crystal; symmetry; functional; estimated Eg [eV]
Au2AlO4; I41/amd; ML-HSE06 hybrid DFT; 0.16
Li2NpPuS4; P2/m; ML-HSE06+D3; 1.27